Estimated by a model fitted to DFT

| compound | functional | remark | W_sep [J m⁻²] |
|---|---|---|---|
| cubic NbO (100) on a tetragonal Cu2CdSiTe4 (001) substrate | ML-predicted r²SCAN+rVV10 | this method failed a lab check: work of separation | 2.5 |
| orthorhombic Ti9Se2 (010) on a tetragonal BaS3 (001) substrate | ML-predicted r²SCAN+rVV10 | this method failed a lab check: work of separation | 2.5 |
| P4/mmm MnIr(101) on P-4m2 HgCdTe2(100) [zincblende (110)] | ML-predicted r²SCAN+rVV10 | this method failed a lab check: work of separation | 1.6 |
| rock-salt PaAs (100) on a SiC (110) [F-43m] substrate | ML-predicted r²SCAN+rVV10 | this method failed a lab check: work of separation | 2 |